Estimates, from a fitted model

# ML-estimated energy gap [eV]; ML-estimated melting point [K]; ML-estimated relative permittivity
TbAlGa2Sb2As2 0.55, 1182, 18
CaFe3S5 (Cmcm) 0.48, 1314, 18
Cs0.9Rb0.1VO3 3.0, 931, 11
Na2In2Si0.9Ge0.1S6 3.3, 1055, 8
LiSn2N3 2.0, 1479, 13
Ba2TlCoTe5 0.30, 1099, 18
Ba3Nd2(PS4)4 3.4, 1293, 11
Ag1.3Al0.7Se1.9 2.0, 1118, 9
OsSbGe 0.45, 1465, 28
Cu2ZnSn0.9Si0.1Se4 1.1, 1136, 12
InP0.93Sb0.07 1.2, 1213, 13
Ge0.1Te0.2Pb0.8S0.9 1.2, 929, 50
BaZnSeO 3.3, 1479, 13
Ga1.7Cu0.28S2.72 2.6, 1370, 9
La1.17Ti3Bi2.83O12 3.6, 1531, 190
RbAg4O3 1.5, 959, 9
Nd4Ir2Rh2O13 0.43, 1856, 16
Fe2HgS4 0.8, 1090, 16
Sm3.3La0.7Se3O4 1.8, 1836, 21
Tb3RhO6 2.1, 2266, 14
RbHoAs4O12 4.6, 1294, 7.9
Ba2YAlTe5 1.5, 1444, 15
cubic Cs2AgBi0.05Sb0.95Br6 (Fm-3m) 2.1, 803, 13
Cs2Ga2GeS6 3.3, 1082, 7.8
Cs1.96K0.04WBr6 1.4, 857, 6.6
Na2SrSn0.8Si0.2S4 3.3, 1268, 11
Yb0.8Y0.2CeS3 1.4, 1849, 20
CaBeGe2S6 3.1, 1103, 10
Gd0.5Ho0.5VS4 1.5, 1442, 13
Li0.92Pb0.08CrO3 1.5, 998, 10
Li3Ag3As2 0.75, 1032, 18
AgNaTe3Zr 0.60, 1126, 31